Surrogate-model predictions

Compound  Symmetry  Case  Theory  Remark  Result
wurtzite GaN  -  As on N's site next to interstitial Cr  ML-predicted HSE06  -  binding energy evaluated at mid-gap 0.43 eV
bulk hexagonal BN  -  one Sn atom in place of a host B atom as a nearest neighbour of the Be interstitial  ML-HSE06  -  binding energy, neutral complex from neutral partners 2.25 eV
bixbyite In2O3  -  nearest-neighbor pair of Ge replacing an In atom and As substituting for In  ML-predicted HSE06  -  Fermi-level-dependent binding energy at mid-gap -0.34 eV
wurtzite AlN  P63mc  As on Al's site next to Mn on Al's site  surrogate HSE06  -  fixed-charge binding energy for As_Al(+2) + Mn_Al(0) → As_Al–Mn_Al(+2) 0.17 eV
wurtzite ZnO  -  B on Zn's site next to Cl on O's site  ML-predicted HSE06  -  binding energy with pair and constituents neutral -0.3 eV
cubic Y2O3  Ia-3  nearest-neighbour pair of Te occupying one O site and the H_i defect  ML-estimated HSE06  shallow levels aren't counted  (+5/+3) level measured from the valence band maximum 0.34 eV
zinc-blende ZnS  F-43m  nearest-neighbor pair of an extra, interstitial F atom and an extra, interstitial Cu atom  ML-predicted HSE06  -  binding energy of the neutral pair 3.27 eV
4H-SiC  -  substitutional B impurity at the Si site next to an interstitial vanadium atom  surrogate HSE06 hybrid DFT  -  binding energy (positive if they attract) (B_Si(-1) + vanadium_i(0) → B_Si–vanadium_i(-1)) 1.04 eV
diamond cubic Si  Fd-3m  complex formed by interstitial vanadium and substitutional Sb  surrogate HSE06  shallow levels aren't counted  E(+2/+1) - E_VBM 0.63 eV
SiGe, ordered as zinc blende (the real alloy is random)  -  1NN complex of one Sb atom in place of a host Si atom with a single Nb atom replacing Si  ML-estimated HSE06  -  association energy for Nb_Si(+1) + Sb_Si(+1) → Nb_Si–Sb_Si(+2) -0.21 eV
ZrO2  -  Zn interstitial in charge state 0, monoclinic  surrogate HSE06  -  migration enthalpy 2.15 eV
ferroelectric orthorhombic HfO2  -  complex of substitutional I on the O sublattice and an extra, interstitial O atom  estimated HSE06  shallow levels aren't counted  thermodynamic -1/-3 level above the valence band 5.31 eV
orthorhombic Si2N2O  -  0 state of C on interstitial sites  estimated r2SCAN  -  kinetic barrier to long-range diffusion 2.08 eV
zinc-blende GaP  -  Se substituting for P paired with interstitial C  estimated HSE06  shallow levels aren't counted  CBM-referenced depth of ε(0/-1) 1.02 eV
α-Al2O3  -  Na-on-Al substitution next to the Cu interstitial  ML-HSE06  -  binding energy (positive if they attract) (Fermi level at the conduction band's bottom) -0.03 eV
alpha-SnO  P4/nmm  Zr in place of one Sn atom next to interstitial C  ML-estimated HSE06  -  binding energy (positive if they attract) (between neutral defects) 0.4 eV